ML-r²SCAN predicts that Sr$_2$ZnCoO$_2$Se$_2$ (P3m1) has a zero point energy of 38 meV/atom.
ML-r2SCAN+rVV10 shifted to the HSE06 gap predicts that Ca$_3$Mg$_9$Se$_2$S$_{10}$ (C2/m) has a birefringence at 589 nm of 0.005.
ML-r2SCAN shifted to the HSE06 gap predicts that MgAlGaO$_4$ (P4bm) has an efficiency of an ideal solar cell 0.5 μm thick by direct absorption of 0 %.
ML-r²SCAN predicts that Ba$_2$CuZnO$_2$Se$_2$ (Amm2) has a Poisson ratio of 0.30.